## Zn3Ni2PuO9 (P2/c)
ML-DFT-r2SCAN results
predicted band-gap energy: 0.09 eV

## YPaCN (P-3m1), (01-11) surface plane
ML-DFT-r2SCAN results
E_surf: 1.40 J/m²